Surrogate-model predictions

- corundum (Al2O3), Fe_Al-Sc_Al: ML-estimated DFT-HSE06 association energy (Fe_Al⁻ + Sc_Al⁰ ⇌ (Fe_Al-Sc_Al)⁻, positive if bound) 0.24 eV
- wurtzite GaN (space group P63mc), Sb_Ga-Sr_Ga: ML-DFT-HSE06 association energy (neutral pair from neutral constituents, positive if bound) 3.44 eV
- monoclinic Ga2O3, As_Ga-V_Ga: ML-DFT-HSE06 (remark: shallow levels aren't counted) (-/3-) level relative to the valence band maximum 4.05 eV
- quartz (O2Si) (space group P3221), Ca_Si-Fe_Si: estimated DFT-HSE06 association energy (neutral pair from neutral constituents, positive if bound) 1.66 eV
- baddeleyite-type HfO2, Na_Hf-Sc_Hf: ML-predicted DFT-HSE06 association energy (Na_Hf³⁻ + Sc_Hf⁻ ⇌ (Na_Hf-Sc_Hf)⁴⁻, positive if bound) -0.55 eV
- baddeleyite (O2Zr), Sb_Zr-Fe_i: estimated DFT-HSE06 association energy (Sb_Zr⁻ + Fe_i⁻ ⇌ (Sb_Zr-Fe_i)²⁻, positive if bound) 0.25 eV
- 3C-CSi, vacancy-mediated bismuth diffusion on the silicon sublattice, singly positive: ML-estimated DFT-r2SCAN migration barrier 6.42 eV
- zircon-type O4SiZr, Pt_i diffusion, net charge 0: ML-predicted DFT-HSE06 migration barrier 0.57 eV
- HfO4Zr (space group Pc), P_O-Y_Hf, ordered alloy phase: ML-predicted DFT-HSE06 association energy (neutral pair from neutral constituents, positive if bound) 2.5 eV
- C (space group Fd-3m), Sc on C's site next to interstitial Co: ML-predicted DFT-HSE06 (remark: shallow levels aren't counted) (0/-) level relative to the valence band maximum 4.97 eV
- zinc-blende GeSi, V_Ge-N_i, ordered alloy phase: ML-predicted DFT-HSE06 association energy (V_Ge⁻ + N_i⁻ ⇌ (V_Ge-N_i)²⁻, positive if bound) 2.21 eV
- sinoite (N2OSi2), Ga_N-V_N: surrogate DFT-HSE06 association energy (neutral pair from neutral constituents, positive if bound) 1.73 eV
- GaSb-I, Mg_Ga-P_Ga: ML-predicted DFT-HSE06 (remark: shallow levels aren't counted) (+/-) level relative to the valence band maximum 0.6 eV
- zinc-blende GaAs (space group F-43m), N on As's site next to Zr on Ga's site: estimated DFT-HSE06 (remark: shallow levels aren't counted) (0/-) level relative to the valence band maximum 1.2 eV
- GaInO4Zn (space group P2/m), Al_Zn-Mn_i, ordered alloy phase: ML-estimated DFT-HSE06 association energy (Al_Zn⁺ + Mn_i³⁺ ⇌ (Al_Zn-Mn_i)⁴⁺, positive if bound) -1.24 eV
- diamond cubic Si, V_Si-Fe_i: ML-DFT-HSE06 association energy (V_Si²⁻ + Fe_i⁰ ⇌ (V_Si-Fe_i)²⁻, positive if bound) 1.92 eV